Output of a DFT surrogate (not calculations):

When orthorhombic Ti₅Pd₆Cu [Immm] is calculated with ML-DFT (PBEsol), the volume is 14.6 Å³/atom. When monoclinic Zr₃C₂O [C2/m] is calculated with ML-DFT (r2SCAN), the states at Fermi level with spin-orbit coupling is 0.260 per eV per atom.